Formula & Space group & Theory & Remark & Result \\
\hline
Ni$_{4}$Mn$_{2}$Tb$_{3}$LaGe$_{2}$ & P3m1 & ML-r²SCAN & - & ħω_p 2.10 eV \\
amorphous (Ga$_{2}$O$_{3}$)$_{0.73}$(In$_{2}$O$_{3}$)$_{0.15}$(Al$_{2}$O$_{3}$)$_{0.12}$ & - & ML-r²SCAN & a learned potential made the glass & static dielectric constant ε$_{0}$ 11.6 \\